ML-r2SCAN+rVV10 predicts that amorphous Sn44In40Ge16 oxide (remark: a learned potential made the glass) has a formation energy per atom (E_form) of -1.8 eV per atom. ML-DFT (r2SCAN) predicts that a-HfO₂ with a crystalline Hf₃MoN₄ overlayer (remark: a learned potential made the glass) has an unrelaxed interfacial separation energy per unit area of 2.4 J/m2.